Task: estimate the ML-DFT (r2SCAN) result for amorphous aluminum boron silicon oxide (Al0.75B0.13Si0.12O1.56) (remark: a learned potential made the glass).
Answer: static dielectric constant 7.28

Task: estimate the ML-DFT (r2SCAN) result for amorphous silicon sodium aluminum zirconium oxide (Si0.64Na0.16Al0.11Zr0.09O1.705) (remark: a learned potential made the glass).
Answer: static dielectric constant 5.77

Q: What does ML-DFT (r2SCAN) give for amorphous Sn72Al18Zn10 oxide (remark: a learned potential made the glass)?
A: The static dielectric constant is 13.8.

Q: What does ML-DFT (r2SCAN) give for a-B3N2 (2.359 g/cc) (remark: a learned potential made the glass)?
A: The static dielectric constant is 8.6.

Task: estimate the ML-DFT (r2SCAN) result for amorphous zirconium titanium lanthanum oxide (Zr0.45Ti0.4La0.15O1.925) (remark: a learned potential made the glass).
Answer: static dielectric constant 25.6

Task: estimate the ML-DFT (r2SCAN) result for a-Zn-Al-O (cation ratio Zn:Al = 92:8) (remark: a learned potential made the glass).
Answer: static dielectric constant 11.7

Q: What does ML-DFT (r2SCAN) give for a-Si27.8Al12.5O30.5N29.3 (remark: a learned potential made the glass)?
A: The static dielectric constant is 7.49.

Task: estimate the ML-DFT (r2SCAN) result for amorphous magnesium zirconium barium silicon oxide (Mg0.6Zr0.24Ba0.11Si0.05O1.29) (remark: a learned potential made the glass).
Answer: static dielectric constant 14.0

Task: estimate the ML-DFT (r2SCAN) result for amorphous niobium lanthanum titanium oxide (Nb0.64La0.19Ti0.17O2.225) (remark: a learned potential made the glass).
Answer: static dielectric constant 24.7

Q: What does ML-DFT (r2SCAN) give for amorphous N63P21Si16 oxide (remark: a learned potential made the glass)?
A: The static dielectric constant is 6.52.

Task: estimate the ML-DFT (r2SCAN) result for amorphous boron silicon lithium oxide (B0.42Si0.31Li0.27O1.385) (remark: a learned potential made the glass).
Answer: static dielectric constant 4.90

Task: estimate the ML-DFT (r2SCAN) result for amorphous titanium germanium tantalum oxide (Ti0.57Ge0.31Ta0.12O2.06) (remark: a learned potential made the glass).
Answer: static dielectric constant 17.0

Q: What does ML-DFT (r2SCAN) give for amorphous Zr57Pb43 oxide (remark: a learned potential made the glass)?
A: The static dielectric constant is 22.9.

Q: What does ML-DFT (r2SCAN) give for a-Ge-Te-Se-P (26 at.% Te, 21 at.% Se and 8 at.% P, balance Ge) (remark: a learned potential made the glass)?
A: The static dielectric constant is 25.7.

Q: What does ML-DFT (r2SCAN) give for a-Zr35.9Al5.8O13.4N44.8 (remark: a learned potential made the glass)?
A: The static dielectric constant is 28.1.

Task: estimate the ML-DFT (r2SCAN) result for a-La42.8Hf2.3O27.5N27.5 (remark: a learned potential made the glass).
Answer: static dielectric constant 28.2